ML-HSE06 with spin–orbit coupling predicts that an Al0.125Ga0.875As0.625Sb0.375/In0.5Al0.5As0.5P0.5 heterostructure, coherently strained to (001)-oriented GaAs has an estimated bandgap of the second layer of 1.9 eV.

ML-HSE06 with spin–orbit coupling gives a Ga0.8125Al0.1875As/AlP0.4375As0.5625 heterostructure, coherently strained to (110)-oriented Si0.75Ge0.25 an estimated bandgap of the second layer of 1.8 eV.

ML-HSE06 with spin–orbit coupling gives a Ga0.0625In0.9375P/AlSb0.75P0.25 heterostructure, coherently strained to (001)-oriented In0.375Al0.625As an estimated bandgap of the second layer of 1.2 eV.

ML-HSE06 with spin–orbit coupling gives a ZnS/In0.1875Al0.8125P0.875Sb0.125 heterostructure, coherently strained to (001)-oriented GaAs an estimated bandgap of the second layer of 1.8 eV.

ML-HSE06 with spin–orbit coupling gives ZnSe/Zn0.4375Mg0.5625Te on ZnTe(110) an estimated bandgap of the second layer of 2.4 eV.

ML-HSE06 with spin–orbit coupling gives an AlSb0.125As0.875/Zn0.875Hg0.125Se heterostructure, coherently strained to (110)-oriented MgS0.6875Se0.3125 an estimated bandgap of the second layer of 1.8 eV.

ML-HSE06 with spin–orbit coupling predicts that a GaP0.1875As0.8125/Al0.6875Ga0.3125As0.4375P0.5625 heterostructure, coherently strained to (001)-oriented GaAs0.4375P0.5625 has an estimated bandgap of the second layer of 2.0 eV.

ML-HSE06 with spin–orbit coupling gives an In0.4375Al0.125Ga0.4375As/AlAs heterostructure, coherently strained to (110)-oriented GaAs an estimated bandgap of the second layer of 2.0 eV.

ML-HSE06 with spin–orbit coupling gives a Zn0.25Cd0.75S0.3125Te0.6875/CdTe0.5Se0.5 heterostructure, coherently strained to (001)-oriented Hg0.375Cd0.625S an estimated bandgap of the second layer of 1.1 eV.

ML-HSE06 with spin–orbit coupling gives a Cd0.0625Zn0.9375Se/ZnSe heterostructure, coherently strained to (001)-oriented AlP an estimated bandgap of the second layer of 2.3 eV.

ML-HSE06 with spin–orbit coupling gives an In0.3125Al0.6875As0.5P0.5/Ge0.96875Si0.03125 heterostructure, coherently strained to (110)-oriented GaAs an estimated bandgap of the second layer of 0.7 eV.

ML-HSE06 with spin–orbit coupling predicts that an In0.4375Al0.4375Ga0.125P/Ga0.25In0.75As heterostructure, coherently strained to (110)-oriented GaAs has an estimated bandgap of the second layer of 0.50 eV.

ML-HSE06 with spin–orbit coupling gives a GaSb0.6875As0.3125/Al0.3125In0.6875P heterostructure, coherently strained to (001)-oriented InP an estimated bandgap of the second layer of 1.9 eV.

ML-HSE06 with spin–orbit coupling gives an Al0.3125Ga0.6875As0.125P0.875/Ga0.9375Al0.0625P heterostructure, coherently strained to (110)-oriented GaP an estimated bandgap of the second layer of 2.2 eV.

ML-HSE06 with spin–orbit coupling gives a CdS0.625Se0.1875Te0.1875/Al0.6875Ga0.3125As0.625P0.375 heterostructure, coherently strained to (001)-oriented InP an estimated bandgap of the second layer of 1.5 eV.

ML-HSE06 with spin–orbit coupling predicts that a Hg0.1875Zn0.25Cd0.4375Mg0.125Te/Mg0.4375Hg0.5625Te heterostructure, coherently strained to (001)-oriented CdTe has an estimated bandgap of the second layer of 1.0 eV.